formula; method; remark; n-type Schottky barrier [eV]
V5Si3 on AlN(000-1); ML-r²SCAN with HSE06 band edges; this method failed a lab check; 2.56
Sc2Sb on GaAs(110); ML-r²SCAN with HSE06 band edges; this method failed a lab check; 0.44
Ta2AlC on AlP(001); ML-r²SCAN with HSE06 band edges; this method failed a lab check; 0.41
Zr2Si on AlGaN2(0001); ML-r²SCAN with HSE06 band edges; this method failed a lab check; 0.76